* cubic Cs2YbCo(CN)6 (Fm-3m): ML-r²SCAN mean electron mass 8.8 m_e
* monoclinic ScSb3Se6 (P2_1/m): ML-r2SCAN+rVV10 mean electron mass 0.50 m_e
* C8H15NO6 (P21): ML-r2SCAN+rVV10 mean electron mass 8.7 m_e
* LiNdOS (P4/nmm): ML-r²SCAN mean electron mass 0.66 m_e
* monoclinic MgNiCoO(PO4)2 (Pm): ML-r2SCAN+U mean electron mass 3.4 m_e
* BaPtCl6 (R-3m): ML-r2SCAN+rVV10 mean electron mass 0.81 m_e
* rhombohedral Sc7Sn(GaO3)6 (R-3): ML-r²SCAN mean electron mass 2.24 m_e
* Ca7Cd8CuO16 (Cm): ML-r2SCAN+rVV10 mean electron mass 2.03 m_e
* hexagonal La6MoO12 (P6_3): ML-r2SCAN+U mean electron mass 11.4 m_e
* monoclinic KPN2 (C2/c): ML-r²SCAN mean electron mass 0.51 m_e
* monoclinic LiLaCoWO6 (P2_1): ML-r2SCAN+U mean electron mass 8.9 m_e
* RaZn2V2O8 (R-3): ML-r²SCAN mean electron mass 5.7 m_e
* monoclinic K3NiBi(P2O7)2 (P2_1): ML-r²SCAN mean electron mass 22.1 m_e
* orthorhombic RbKMgSe2 (Cmme): ML-r2SCAN+rVV10 mean electron mass 0.28 m_e
* LiZr2(NbO4)3 (R-3c): ML-r²SCAN mean electron mass 2.52 m_e
* orthorhombic YCr7Sn8TaAs7O48 (Cmm2): ML-r2SCAN+U mean electron mass 0.90 m_e